AlAgCd2S4 (No. 31)
functional: ML-r2SCAN+rVV10
estimated band gap: 1.94 eV

Zr2OS3 (No. 91)
functional: ML-r2SCAN+rVV10
estimated band gap: 1.49 eV